Machine-learning estimates, not calculations

R-3m PtCoO2(0001) on P6/mmm YCo5(0001) / ML-predicted r2SCAN+rVV10 / separation work: 5.94 J/m2
Tl(0001) bonded to B-ended AlB2(0001) (aluminium diboride structure) / ML-predicted r2SCAN+rVV10 (remark: this method has passed no lab check, and failed one on pairs that react) / ideal work of separation (W_sep): 1.31 J/m2
Pm-3m HoRh(110) on P6/mmm BaAg5(10-10) / ML-predicted r2SCAN+rVV10 / separation work: 1.95 J/m2
CoSi2(111) on a CoSi(100) substrate / ML-predicted r2SCAN+rVV10 / separation work: 3.09 J/m2
C2/m MgMoO4(110) on P42/mnm MgH2(101) / ML-predicted r2SCAN+rVV10 / separation work: 0.64 J/m2
ScPd3(110) on a CaTiO3(010) substrate / ML-predicted r2SCAN+rVV10 (remark: this method failed a lab check: work of separation) / separation work: 1.83 J/m2
TiSi2(010) (Cmcm) on a MnIr(112) substrate / ML-predicted r2SCAN+rVV10 / separation work: 3.92 J/m2
MoSi2(001) on a LuNbO4(010) substrate / ML-predicted r2SCAN+rVV10 (remark: this method failed a lab check: work of separation) / separation work: 1.11 J/m2
Pm-3m TmTl(110) on Fm-3m CaS(100) / ML-predicted r2SCAN+rVV10 (remark: this method failed a lab check: work of separation) / separation work: 0.79 J/m2
Cu(110) on a NbSe3(001) substrate / ML-predicted r2SCAN+rVV10 / separation work: 1.65 J/m2
Rh(111) on C(0001) (graphite structure) / ML-predicted r2SCAN+rVV10 (remark: this method failed its lab check) / ideal work of separation (W_sep): 0.83 J/m2
W(110) on InTaO4(−111) (wolframite structure) / ML-predicted r2SCAN+rVV10 (remark: this method failed a lab check: a work of adhesion's change between two substrates) / ideal work of separation (W_sep): 2.08 J/m2
AlGaN2(100) [wurtzite (11-20)] on a CaMoO4(001) substrate / ML-predicted r2SCAN+rVV10 / separation work: 2.2 J/m2
ScB12(111) on a Li(110) substrate / ML-predicted r2SCAN+rVV10 / separation work: 3.72 J/m2
NbPd3(001) on a Cu2CdGeSe4(001) substrate / ML-predicted r2SCAN+rVV10 (remark: this method failed a lab check: work of separation) / separation work: 2.52 J/m2
tetragonal YSi2(001) on a BaMoO3(100) substrate / ML-predicted r2SCAN+rVV10 / separation work: 2.43 J/m2